Cu10Al5Dy2Ge6 (R-3m, No. 166)
functional: ML-r²SCAN
bulk modulus K: 115 GPa

amorphous La47Sb44Sc9 oxide
functional: an ML model of a learned potential
specific mass: 5.3 g/cm3

amorphous Ba0.65B0.19Ca0.16O1.095
functional: ML-r2SCAN with HSE06's shift
remark: a learned potential made the glass; this method failed a lab check
estimated band gap energy by the Tauc method: 4.1 eV

Ba2NSe (P63/mmc), Se migration by the interstitial mechanism, path: the easiest
functional: ML-r2SCAN on a learned potential's paths
migration barrier: 0.4 eV

CrMgO4 (P2/c, No. 13), vacant O site (VO)
functional: ML-r2SCAN with HSE06 band edges
remark: further charges may be stable
(+/0) thermodynamic transition level above the valence band edge: 2.1 eV

Nb2Y3K4C3O9F13 (P-3, No. 147)
functional: ML-HSE06
estimated band gap Eg: 4.5 eV

La19Al6B2Rh2N5 (P-43m, No. 215), (210) surface
functional: ML-r²SCAN
vacuum work function: 2.6 eV

K2NiNp3O12 (P-1)
functional: ML-r2SCAN+U
electron effective mass m*: 12 m_0

ZnNiNbTa (Pmmm, No. 47)
functional: ML-r²SCAN
estimated band gap Eg: 0.0 eV

TiPb2O5 (Pnma, No. 62)
functional: ML-r2SCAN+rVV10
mh*: 2.5 m_0

Ti4AlGe2AsO16 (P-42m, No. 111)
functional: ML-r2SCAN+rVV10
mh*: 2.1 m_0

GaBN2 (P21/c, No. 14)
functional: ML-r²SCAN
formation energy from the elements: -0.8 eV per atom

Al3MgAg12 (P4/mmm, No. 123)
functional: ML-r²SCAN
free-carrier plasma frequency: 7.8 eV

amorphous Hf0.39Zr0.31Sc0.3O1.85
functional: ML-r2SCAN with HSE06's shift
remark: a learned potential made the glass; this method failed a lab check
estimated band gap energy by the Tauc method: 5.3 eV

CuCrO4 (P21/m), O vacancy, in the growth that favours it most
functional: ML-r2SCAN with HSE06 band edges
remark: further charges may be stable
formation energy (EF = Eg/2): 0.9 eV

PtPdCr2Tl2Cl12 (Cc, No. 9)
functional: ML-HSE06
estimated band gap Eg: 2.1 eV

CdZn2S3 (Cmc21), (100) surface, from the bulk band edges
functional: ML-r²SCAN
IP: 6.3 eV

BiCa on amorphous Al2O3 with 2 O/nm² between them
functional: ML-r²SCAN
remark: a learned potential made the glass; this method failed a lab check
effective work function: 3.8 eV

junction between In0.625Al0.0625Ga0.3125Sb and AlAs1−xSbx (x = 0.25), (001) orientation, at the in-plane lattice constant of InP
functional: ML-HSE06 + SOC
remark: this method failed a lab check
barrier height for electrons going from In0.625Al0.0625Ga0.3125Sb to AlAs0.75Sb0.25: 0.1 eV

AuRb9O (Cmmm, No. 65)
functional: ML-r²SCAN
formation energy from the elements: -0.3 eV per atom

Mn2MgCdGe2 (P4mm, No. 99)
functional: ML-r²SCAN
formation energy from the elements: -0.1 eV per atom

Hf6BaKN9 (P312, No. 149), vacant Hf site (VHf), growth conditions giving the lowest defect formation energy
functional: ML-r2SCAN with HSE06 band edges
remark: further charges may be stable
formation energy (EF = Eg/2): 6.0 eV

Ti6Cu3Co (P-3m1, No. 164)
functional: ML-r²SCAN
elastic shear modulus: 58 GPa

amorphous Si87Al9Ti4 oxynitride with 30% N
functional: ML-r²SCAN
remark: a learned potential made the glass
ΔE_form: -2.3 eV per atom